Estimated by a model fitted to DFT

Q: What does ML-r2SCAN+rVV10 give for trigonal SiO2(10-10) covered by hexagonal Mg(10-10) (remark: this method failed a lab check: work of separation)?
A: The work of separation (WoS) is 2.8 J/m^2.